Surrogate-model predictions

With estimated r2SCAN+rVV10, we obtain for rutile ruthenium dioxide (110) on rhombohedral Ba$_{3}$Nb$_{2}$O$_{8}$ (01$\bar{1}$2) (remark: this method failed a lab check: work of separation) a work of separation of 1.27 J/m².
With estimated r2SCAN+rVV10, we obtain for hexagonal scandium diboride (11$\bar{2}$0) on zircon-type tantalum borate (110) (remark: this method failed a lab check: work of separation) a work of separation of 1.95 J/m².
Calculations on hexagonal chromium aluminum carbide (0001) on bcc niobium (111) with estimated r2SCAN+rVV10 yield a work of separation of 4.31 J/m².
Calculations on cubic ScPt (110) on cubic boron nitride (110) with estimated r2SCAN+rVV10 (remark: this method failed a lab check: work of separation) yield a work of separation of 1.32 J/m².
With estimated r2SCAN+rVV10, we obtain for Pnma YCrO3(001) on P63/mmc WS2(0001) a work of separation of 0.45 J/m².
With estimated r2SCAN+rVV10, we obtain for Fm-3m GdSb(100) on Pm-3m LaPb3(100) a work of separation of 1.21 J/m².
Calculations on C49 zirconium disilicide (010) on tetragonal strontium molybdate (112) with estimated r2SCAN+rVV10 (remark: this method failed a lab check: work of separation) yield a work of separation of 1.82 J/m².
Calculations on Ir(001) on Mg-ended MgB2(0001) (aluminium diboride structure) with estimated r2SCAN+rVV10 (remark: this method has passed no lab check, and failed one on pairs that react) yield a work of separation of 4.55 J/m².
Calculations on MAX-phase V$_{2}$GaC (0001) on face-centered cubic silver (110) with estimated r2SCAN+rVV10 yield a work of separation of 2.96 J/m².
With estimated r2SCAN+rVV10, we obtain for P63/mmc V2GaC(10-10) on Immm Sr2PdO3(001) (remark: this method failed a lab check: work of separation) a work of separation of 1 J/m².
With estimated r2SCAN+rVV10, we obtain for Ia-3 Pr2O3(100) on I-42d SiO2(001) a work of separation of 2.28 J/m².
With estimated r2SCAN+rVV10, we obtain for fcc copper (111) on trigonal Hf$_{2}$N$_{2}$S (0001) (remark: this method failed a lab check: work of separation) a work of separation of 1.74 J/m².